Machine-learning estimates, not calculations

crystal  functional  remark  work of separation [J/m²]
tetragonal KGa3(112) with an orthorhombic Te2SO7(010) overlayer  estimated r2SCAN+rVV10  -  0.57
monoclinic AlGa3N4(010) [wurtzite (11-20)] with an orthorhombic ZrGe2(010) overlayer  estimated r2SCAN+rVV10  this method failed a lab check: work of separation  2.77